{"formula": "Sc2Rb3Br9", "sg": "P6_3/mmc", "case": "at 300 K", "xc": "ML-r2SCAN+rVV10", "median free path (heat carriers) [nm]": 2.44}